Q: What does ML-r2SCAN+rVV10 give for In2GaSb3 (space group I-4m2, #119)?
A: The K0 is 48.3 GPa.

Q: What does ML-LDA give for PtAg (space group Pnma)?
A: The K0 is 206 GPa.

Task: estimate the ML-r2SCAN result for Ga4GeSb2Se (space group I-42m, #121).
Answer: K0 55 GPa

Q: What does ML-r2SCAN give for ScNiPtGa (space group P-6m2)?
A: The K0 is 148 GPa.

Task: estimate the ML-r2SCAN result for SrCa2Cu3Ge6Pd3 (space group Pm-3n, #223).
Answer: K0 91 GPa

Q: What does ML-PBEsol give for La8Ge9Sb4S6I24 (space group P-3)?
A: The K0 is 14.2 GPa.

Q: What does ML-r2SCAN give for CsVS2 (space group P31m, #157)?
A: The K0 is 30.8 GPa.

Task: estimate the ML-PBEsol result for lithium magnesium orthosilicate (space group Pbam, #55).
Answer: K0 96 GPa

Q: What does ML-r2SCAN+U give for Fe2CrV3O12 (space group P-1, #2)?
A: The K0 is 122 GPa.

Task: estimate the ML-r2SCAN result for Y2RhAuF4 (space group P-3m1, #164).
Answer: K0 87 GPa

Task: estimate the ML-r2SCAN result for Hf3In16GaSn4 (space group I4/mcm).
Answer: K0 59 GPa

Q: What does ML-r2SCAN give for Na5CaTaP4 (space group Ima2, #46)?
A: The K0 is 35.2 GPa.